| Compound | Functional | Remark | Ideal work of separation (W_sep) [J/m²] |
|---|---|---|---|
| HfRu(110) on hexagonal Co(10-11) | ML-r2SCAN+rVV10 | this method failed a lab check | 4.65 |
| Pm-3m LaZn(110) on I4/mmm ZrAl3(001) | ML-r2SCAN+rVV10 | this method failed a lab check | 2.36 |